Surrogate-model predictions

| Formula | Method | Remark | Work of separation [J/m²] |
|---|---|---|---|
| tetragonal WSi2 (110) with a cubic TaN (100) overlayer | ML-predicted r²SCAN+rVV10 | - | 3.19 |
| Cmcm NiB(110) on Pnma CoB(210) | ML-predicted r²SCAN+rVV10 | - | 3.6 |
| B-ended VB2 (0001) covered by CuPd (110) | ML-predicted r²SCAN+rVV10 | this method has passed no lab check, and failed one on pairs that react | 3.78 |
| tetragonal Zr3Si (100) with an orthorhombic MoGe2 (101) overlayer | ML-predicted r²SCAN+rVV10 | - | 3.69 |
| P4/mbm Mo3B2(110) on R-3m KErTe2(10-14) | ML-predicted r²SCAN+rVV10 | this method failed a lab check: work of separation | 1.78 |
| orthorhombic FeB (110) with a tetragonal Sn (110) overlayer | ML-predicted r²SCAN+rVV10 | - | 1.82 |
| tetragonal BaHCl (101) with a cubic NbIr3 (100) overlayer | ML-predicted r²SCAN+rVV10 | this method failed a lab check: work of separation | 1.49 |
| cubic Li2O (111) with a cubic BaO (100) overlayer | ML-predicted r²SCAN+rVV10 | - | 0.65 |
| cubic Al (111) with a cubic YbIn (100) overlayer | ML-predicted r²SCAN+rVV10 | - | 1.92 |
| B-ended ZrB2 (0001) covered by Li (110) | ML-predicted r²SCAN+rVV10 | this method has passed no lab check, and failed one on pairs that react | 4.38 |
| cubic Pt (111) with a tetragonal BaNb4O6 (001) overlayer | ML-predicted r²SCAN+rVV10 | - | 2.45 |
| tetragonal Hf5Te4 (110) with a hexagonal AuSn (0001) overlayer | ML-predicted r²SCAN+rVV10 | - | 1.36 |
| cubic MgSe (100) with a cubic ZnRh2O4 (100) overlayer | ML-predicted r²SCAN+rVV10 | - | 1.34 |
| orthorhombic CrB (111) with a tetragonal Fe2B (101) overlayer | ML-predicted r²SCAN+rVV10 | - | 6.05 |
| Al-ended Ti2AlN (0001) covered by Ga (010) | ML-predicted r²SCAN+rVV10 | this method has passed no lab check, and failed one on pairs that react | 1.96 |
| orthorhombic AgCuS (001) with a cubic AlAs (111)A overlayer | ML-predicted r²SCAN+rVV10 | - | 2.07 |
| tetragonal BaTiO3 (100) with a cubic CsPbF3 (110) overlayer | ML-predicted r²SCAN+rVV10 | - | 1.37 |
| MgB2 (10−11) covered by Nb (110) | ML-predicted r²SCAN+rVV10 | this method has passed no lab check, and failed one on pairs that react | 3.74 |
| tetragonal NiF2 (100) with a rhombohedral InF3 (10-14) overlayer | ML-predicted r²SCAN+rVV10 | - | 1.22 |
| P-6m2 WN(10-10) on Fd-3m LaRu2(111) | ML-predicted r²SCAN+rVV10 | - | 2.34 |
| cubic ThTe (111) with a cubic Na (110) overlayer | ML-predicted r²SCAN+rVV10 | - | 0.61 |
| Li3PO4 (010) covered by Ga (010) | ML-predicted r²SCAN+rVV10 | this method failed a lab check: a work of adhesion's change between two substrates | 0.37 |
| P213 FeSi(110) on F-43m NbFeSb(110) | ML-predicted r²SCAN+rVV10 | - | 4.11 |
| hexagonal Ru (10-11) with a cubic HfB12 (111) overlayer | ML-predicted r²SCAN+rVV10 | - | 5.79 |
| Pm-3m ScAl3(111) on Pbcn V2C(110) | ML-predicted r²SCAN+rVV10 | - | 3.49 |
| orthorhombic Cs2S (001) with a tetragonal Ag2ZnSnS4 (001) overlayer | ML-predicted r²SCAN+rVV10 | - | 0.72 |
| trigonal SrMg2Bi2 (10-11) with a cubic Cu (111) overlayer | ML-predicted r²SCAN+rVV10 | this method failed a lab check: work of separation | 1.32 |
| tetragonal CaGeN2 (001) with a cubic LaMg (100) overlayer | ML-predicted r²SCAN+rVV10 | this method failed a lab check: work of separation | 2.99 |
| hexagonal ScAl3C3 (0001) with an orthorhombic NiSi (111) overlayer | ML-predicted r²SCAN+rVV10 | this method failed a lab check: work of separation | 2.83 |
| P4/mcc NbTe4(100) on Fm-3m Na2S(110) | ML-predicted r²SCAN+rVV10 | this method failed a lab check: work of separation | 0.39 |
| orthorhombic Ag2SeO4 (001) with a trigonal Hf2N2S (0001) overlayer | ML-predicted r²SCAN+rVV10 | - | 1.19 |
| Pm-3m TiRe(100) on I-42m Cu2ZnSiTe4(103) | ML-predicted r²SCAN+rVV10 | this method failed a lab check: work of separation | 3.05 |